Estimates from a network trained on simulations for known or invented materials

[ML-r2SCAN meta-GGA] AuC2V4Zn in No. 187: C12 = 100 GPa
[ML-r2SCAN+rVV10] Cl2Np in No. 147: C12 = 24 GPa
[ML-r2SCAN meta-GGA] AgGaY4Zn2 in No. 166: C12 = 45 GPa
[ML-r2SCAN meta-GGA] ThTi12In6Ga4Co in R-3: C12 = 72 GPa
[ML-r2SCAN meta-GGA] AgHfSn2 in No. 123: C12 = 81 GPa
[ML-r2SCAN meta-GGA] AuPPd4Ru in No. 123: C12 = 161 GPa
[ML-r2SCAN meta-GGA] WTaMn2 in Fm-3m: C12 = 167 GPa
[ML-r2SCAN meta-GGA] H4HfTi2 in No. 88: C12 = 100 GPa
[ML-r2SCAN+rVV10] Bi3RhS8 in No. 1: C12 = 29 GPa
[ML-r2SCAN meta-GGA] HfCoFeLa in F-43m: C12 = 52 GPa
[ML-r2SCAN meta-GGA] Mg4Ir3Pd in P4/mmm: C12 = 87 GPa
[ML-r2SCAN+rVV10] Au2MgSe in No. 8: C12 = 42 GPa